Surrogate-model predictions for known or invented materials (not first-principles results).

| Compound | Theory | Remark | Young's modulus E [GPa] |
|---|---|---|---|
| amorphous Si19As52Te29 | ML-r²SCAN+rVV10 | a learned potential made the glass | 24 |
| Ge₂₅As₁₃Te₄₂Se₂₀ glass (at.%) | ML-r²SCAN+rVV10 | a learned potential made the glass | 20 |